Surrogate-model predictions for materials that may not exist:

Within ML-r2SCAN meta-GGA, a (100) slab of orthorhombic Al2Si3 (space group No. 51) is found to have a surface energy of 1.03 J/m². Within ML-r2SCAN meta-GGA, the Mo host with Ni solute at T = 800 K is found to have an intergranular segregation free energy of -1.19 eV. Within ML-r²SCAN+rVV10, the Ni(001)/B-terminated MoB2(0001) (rhombohedral MoB2 type) interface (remark: this method failed a lab check) is found to have a work of separation W_sep of 4.72 J/m². Within ML-HSE06 hybrid DFT, monoclinic CO2Ti2 (space group No. 11) is found to have a predicted band gap of 0.00 eV. Within ML-DD-RSH-CAM, DyBiSe3 (space group Pnma) (remark: 4f levels left out) is found to have a predicted band gap of 1.69 eV. BN(0001) [P6_3/mmc] on a CdSe(110) [F-43m] substrate was studied in ML-r²SCAN+rVV10 (remark: this method failed a lab check), where its work of separation W_sep equals 0.24 J/m². Within ML-r2SCAN meta-GGA, tetragonal CoPt9Zn2 (space group No. 123) is found to have a plasma frequency ωp of 4.80 eV. Within ML-r2SCAN meta-GGA, Ir3Be2 (space group P-3m1) is found to have a predicted band gap of 0.00 eV. Within ML-r2SCAN meta-GGA, monoclinic Cu2Ga2SeTe3 (space group No. 5) is found to have an electronic contribution to the dielectric constant from r2SCAN of 11.2. Sr on Ag's site in TmAgMo2O8 (space group P2/c) was studied in ML-r²SCAN with HSE06 band edges (remark: further charges may be stable; 4f levels left out), where its (+/0) thermodynamic transition level above the valence band edge equals 2.57 eV. Within ML-r²SCAN+rVV10, a-Si30.8K5O64.2 (remark: a learned potential made the glass) is found to have a density of 2.24 g cm⁻³. the a-SiO2/a-HfO2 interface with Nd–Sn oxide interlayer (cation ratio 50:50) was studied in ML-r2SCAN meta-GGA (remark: a learned potential made the glass; this method failed a lab check; the HfO2 is largely crystalline), where its ΔVth equals -0.314 V. tetragonal Li2NaSe4Ta (space group No. 111) was studied in ML-r²SCAN+rVV10, where its incompressibility equals 13.1 GPa. rhombohedral Mn8S21Te3Ti8 (space group No. 148) was studied in ML-r2SCAN meta-GGA, where its rigidity modulus equals 32.9 GPa. Within ML-r²SCAN with hybrid band edges, the InAlAs2/La0.7Er0.3O1.5 interface (remark: a learned potential made the glass; this method failed a lab check; 4f levels left out) is found to have an electron injection barrier of 1.78 eV. a Ti2CCl2 contact to monolayer Bi2Se3 was studied in ML-r²SCAN+rVV10, where its work per unit area to rigidly separate the interface equals 0.24 J/m². Within ML-r2SCAN meta-GGA, the Co3Ta/HfSiO4 interface (remark: a learned potential made the glass; this method failed a lab check) is found to have an effective gate work function φm,eff of 4.34 eV. Hydrogen in an interstitial position in tetragonal CaCu2O4 (space group No. 88) was studied in ML-r²SCAN with HSE06 band edges (remark: further charges may be stable), where its (+/0) thermodynamic transition level above the valence band edge equals 1.89 eV. A (001) slab of triclinic CaIn2Se12V4Zn (space group No. 2) (from the bulk band edges) was studied in ML-HSE06 hybrid DFT, where its ionisation energy equals 5.48 eV. triclinic Ba3O16SSe6 (space group No. 2) was studied in ML-r2SCAN meta-GGA, where its hole effective mass equals 9.1 m_0. A (001) slab of tetragonal ClCs5P2 (space group No. 140) was studied in ML-r²SCAN+rVV10, where its ionisation energy equals 1.66 eV. The (310) surface of Mg2CdTe3 (space group Cc) was studied in ML-r2SCAN meta-GGA, where its surface energy equals 0.35 J/m². the InAs/La0.6Al0.4O0.91N0.39 interface was studied in ML-r²SCAN with hybrid band edges (remark: a learned potential made the glass; this method failed a lab check), where its electron injection barrier equals 2.71 eV. Ca3Ni3Ge (space group Cmcm) was studied in ML-r2SCAN meta-GGA, where its incompressibility equals 66 GPa. the junction between β-Al1.25Ga0.75O3 and β-Al0.75In0.25GaO3 grown on β-AlGaO3(010) was studied in an ML model of a dielectric-dependent hybrid + SOC (remark: this method failed a lab check), where its conduction band lineup (second layer measured from the first layer) equals -0.89 eV. a-Ta20.2Mg14.6O65.2 was studied in ML-r2SCAN meta-GGA (remark: a learned potential made the glass), where its ΔEf equals -2.94 eV/atom. Within ML-r²SCAN+rVV10 with HSE06 band edges, magnesium at the indium position in monoclinic BiInS3 (space group No. 11) (in the growth that favours it most) (remark: further charges may be stable) is found to have a formation energy (EF = Eg/2) of 0.32 eV. Within ML-r²SCAN+rVV10, a Rh(110) contact to monolayer WSSe (S side down) is found to have a work per unit area to rigidly separate the interface of 1.63 J/m². A (20-1) slab of monoclinic Al3O8Y3 (space group No. 4) was studied in ML-r2SCAN meta-GGA, where its ionisation energy equals 3.92 eV. the crystalline HfMoC2/Al2O3 interface was studied in ML-r2SCAN meta-GGA (remark: a learned potential made the glass), where its unrelaxed Wad equals 1.42 J/m². Within ML-r2SCAN meta-GGA, amorphous B65Al16Ti11Zn8 oxide (remark: a learned potential made the glass) is found to have an εs of 5.89. Within ML-r²SCANh, orthorhombic InMnSe3Y (space group No. 63) is found to have a predicted band gap of 2.22 eV.